SiO2 with a largely disordered Pb3Ti overlayer by ML-DFT (r2SCAN) (remark: a learned potential made the glass; this method failed a lab check) → eWF 3.89 eV
Ba3CaSi4O12 (P21/c), interstitial O by ML-hybrid DFT (HSE06) (remark: further charges may be stable) → (+/0) thermodynamic transition level above the valence band edge 0.97 eV
MgAl10O16 (Cm, monoclinic), v_O⁰ center, O-rich by ML-r2SCAN+U → E_f 6.89 eV
MnCo2Ni3Pt4 (P2_1, monoclinic), (001) facet by ML-RPBE → ΔE_O (RPBE) 1.12 eV
Ba2Nb2O7 (Cmc2_1, orthorhombic), H_i center by ML-r2SCAN with HSE06 band edges (remark: further charges may be stable) → (+/0) thermodynamic transition level above the valence band edge 3.76 eV
ScTi2Mg5 (I4/mmm), Sc and Ti on each other's sites, charge: 0 by ML-DFT (r2SCAN) → ΔE for site exchange of a nearby atom pair 0.08 eV
LiGeAlO4 (I-4, tetragonal), v_Li center by ML-DD-RSH-CAM (remark: further charges may be stable) → (0/−) thermodynamic transition level above the valence band edge 3.12 eV
Mg4TeSe2S (P-4m2, tetragonal), v_Te center by ML-hybrid DFT (HSE06) (remark: further charges may be stable) → (0/−) thermodynamic transition level above the valence band edge 2.91 eV
BiTeO4 (C2), Te on Bi's site by ML-hybrid DFT (HSE06) (remark: further charges may be stable) → (0/−) thermodynamic transition level above the valence band edge 2.64 eV
a-Ta17.6Ti7.3Si5.5O69.6 by ML-r2SCAN+rVV10 (remark: a learned potential made the glass) → per-atom formation energy -3.06 eV atom⁻¹
BaIn4Sb2O12 (I4/m, tetragonal), at T = 300 K by ML-DFT (r2SCAN) → lattice thermal conductivity without isotope scattering 4.5 W/(m K)
BaLa2ZnSe5 (P-1) by ML-r2SCAN+rVV10 → electron effective mass m* 0.65 mₑ
Si(100) contacted by Zr2Rh, with Ba segregation by ML-r2SCAN with HSE06 band edges (remark: this method failed a lab check) → n-SBH 0.27 eV
HfSiO4 with an Os overlayer, with 2 interfacial O atoms per nm² by ML-DFT (r2SCAN) (remark: a learned potential made the glass; this method failed a lab check) → eWF 5.03 eV
amorphous Zr84Ga16 oxide by ML-r2SCAN+rVV10 (remark: a learned potential made the glass) → tensile modulus 137 GPa
a-Hf–Lu–O–N (21.9 at.% Hf, 16.5 at.% Lu, 47.4 at.% O and 14.2 at.% N) by ML-r2SCAN+rVV10 (remark: a learned potential made the glass) → tensile modulus 140 GPa
monolayer PdS2 on ZrSiSe by ML-r2SCAN+rVV10 with HSE06 band edges (remark: this method failed a lab check) → n-SBH 0.92 eV
ScSiTe3 (R-3, rhombohedral) by ML-DFT (r2SCAN) → formation energy -0.81 eV atom⁻¹
SrAl2Sb2O7 (R32, rhombohedral) by ML-DFT (r2SCAN) → electronic dielectric constant 3.24
CdFe2Se4 (P-42m), (001) surface by ML-r2SCAN+rVV10 → surface energy per unit area 0.40 J m⁻²
Sr3TaO5 (R-3, rhombohedral), temperature: 300 by ML-DFT (r2SCAN) → isotopically pure average lattice thermal conductivity at 300 K (r2SCAN, BTE) 2.93 W/(m K)
CuNiSeTe (R3m, rhombohedral) by ML-hybrid DFT (HSE06) → predicted band gap E_g 0.00 eV
V11Ru (Immm, orthorhombic), (100) facet by ML-DFT (r2SCAN) → surface energy per unit area 2.75 J m⁻²
MgCoTa metallic glass (atomic ratio Mg:Co:Ta = 68:19:13) by ML-DFT (r2SCAN) (remark: a learned potential made the glass) → dens. 4.28 g/cm³
tetragonal BaTiO3(100)/cubic Rb2Se(111) interface by ML-r2SCAN+rVV10 with HSE06 band edges → valence band offset (BaTiO3 relative to Rb2Se) -2.14 eV
Sr2SmCu2SbO8 (P4/mmm, tetragonal) by ML-DFT (r2SCAN) → electron effective mass m* 0.94 mₑ
Ta2Ru3Pt2 (C2/m) by ML-r2SCAN, quasi-harmonic to first order → mean linear thermal expansion coefficient at 300 K from r2SCAN 7.1 10⁻⁶/K
VCr (Pm-3m, cubic), (110) facet by ML-RPBE → ΔE_O (RPBE) -2.20 eV
Ca2N/1L MoSSe (Se side down) by ML-r2SCAN+rVV10 → work of adhesion W_adh for rigid separation 1.24 J m⁻²
HfMgGaBO6 (R-3), (01-12) surface by ML-DFT (r2SCAN) → valence band maximum below the vacuum level 6.98 eV
Cs2SiTe3 (Cmcm, orthorhombic) by ML-r2SCAN+rVV10 → electron effective mass m* 0.66 mₑ
ZrO2 with a crystalline RuN overlayer, with 4.5 interfacial O atoms per nm² by ML-DFT (r2SCAN) (remark: a learned potential made the glass; this method failed a lab check) → eWF 5.13 eV